Rough figures, taken from calculations and perturbed at random

approximate HSE06 predicts that the complex formed by a F-for-O substitution and an Al-for-La substitution in A-La2O3 has an E_b for Al_La′ + F_O• -> (Al_La-F_O)× (positive if bound) of 0.27 eV.
approximate HSE06 predicts that the complex formed by a missing S atom and a N-for-S substitution in 2H-MoS2 has an E_b for Fermi level at the valence band maximum (positive if bound) of 0.94 eV.
approximate HSE06 gives the complex formed by a Zn-for-Sn substitution and an Al-for-Sn substitution in cassiterite (SnO2) an E_b for Al_Sn′ + Zn_Sn′′ -> (Al_Sn-Zn_Sn)′′′ (positive if bound) of -0.54 eV.
approximate HSE06 gives the complex formed by a P-for-Te substitution and a Na-for-Cd substitution in zinc-blende CdTe an E_b for Na_Cd′ + P_Te′ -> (Na_Cd-P_Te)′′ (positive if bound) of -0.45 eV.